Estimates for ideal, clean interfaces

ML-predicted r²SCAN+rVV10 predicts that Pm-3m NbO(100) on C2/m Ga2O3(100) (remark: this method failed a lab check: work of separation) has a work per unit area to separate the interface into two free surfaces of 2.8 J m-2.